Compound, Space group, Theory, vib. free energy (600 K) [meV per atom]
ordered Sc2.5Ga0.5N2, I4/m, ML-r2SCAN, -48
half-Heusler niobium iron antimonide, -, ML-r2SCAN, -119